Li₂CaPdO₄ (P2/m); ML-r2SCAN; estimated direct gap Eg^dir 1.3 eV
MgVSe₂ (P2₁/c); ML-HSE06; estimated direct gap Eg^dir 2.6 eV
NaTbO2 (Pnma); ML-HSE06 (remark: 4f levels left out); estimated direct gap Eg^dir 5.5 eV
green phase BaY₂CuO₅; ML-HSE06; estimated direct gap Eg^dir 3.7 eV
Fr₂NaSmCl₆ (Fm3̄m); ML-HSE06 (remark: 4f levels left out); estimated direct gap Eg^dir 6.4 eV
MnZn₂Ge₄O₉ (Pnma); ML-r²SCAN+U; estimated direct gap Eg^dir 2.2 eV
CaTl₆ZnCd₄F₁₈ (P3̄m1); ML-r2SCAN; estimated direct gap Eg^dir 4.2 eV
C₈H₈CdN₄S₂ (C2/c); ML-HSE06; estimated direct gap Eg^dir 4.4 eV